Approximate values: calculated results with some random noise added.

Estimated work of separation per unit area for a film of cubic Mo (110) on cubic TiTc (110) (approximate r²SCAN+rVV10): about 6.4 J m⁻².
Turning to the interface of InₓGa₁₋ₓSb (x = 0.375) with InₓGa₁₋ₓSb (x = 0.125), pseudomorphic on GaSb(001), the approximate HSE06 + spin-orbit coupling conduction band offset (second layer relative to the first layer) amounts to about 0.1 eV.
With the approximate HSE06 hybrid DFT functional, the highest TS energy among impurity hops for Zr migration by the vacancy mechanism in TiO2 (P42/mnm, rutile, on Ti's site, paired with a vacancy of Ti, charge -4) works out to 2.4 eV.
The pair binding energy (neutral defects, positive = bound) that approximate HSE06 hybrid DFT assigns to Al on Si's site next to B on Si's site in α-quartz SiO2 (P3221) (remark: the host may rearrange around Al_Si–B_Si(0)) is about 1.7 eV.
Approximate HSE06 hybrid DFT pair binding energy ((Na_{Ca}–Va_{F})⁻² from Na_{Ca}⁻¹ + Va_{F}⁻¹, positive = bound) for Na on Ca's site next to a vacancy of F in CaF2 (Fm-3m): 0.02 eV.
The approximate r²SCAN with HSE06 band edges functional places the φBp for crystalline Ti3TaN4 on amorphous HfO2 (remark: a learned potential made the glass; doubtful) at 4.6 eV.
For Sn for Si in plane 1 (site 1, with 2 Ti and 5 Si as neighbours) at a contact of amorphous Ti0.62Si0.38 on Si, sample 2, the ΦBn shift expected from approximate r²SCAN (VASP, unrelaxed, k points: 4, spin orbit: False) is 0.11 eV.
In the approximate HSE06 hybrid DFT description of substitutional N adjacent to substitutional Ge in diamond cubic Si, the transition level ε(0/-1) measured down from the CBM is about 0.61 eV.
For reference, the approximate r²SCAN+rVV10 with HSE06 band edges conduction band offset (top layer relative to the bottom layer) for In2Se3-oct on GeH (remark: unreliable, as it has next to no gap) is about -1.7 eV.
In approximate r²SCAN+rVV10 with HSE06 band edges, the conduction band offset (top layer relative to the bottom layer) associated with a MoSi₂N₄/BiTeCl van der Waals heterostructure is about 1.99 eV.
When substitutional Zn on the Ga site adjacent to substitutional Si on the Ga site in monoclinic Ga₂O₃ is treated with approximate HSE06 hybrid DFT, the transition level ε(+1/0) measured down from the CBM is 3.9 eV.
Note that the approximate r²SCAN+rVV10 unrelaxed work of adhesion for 1L h-BN/Mo (111) is about 0.46 J m⁻².
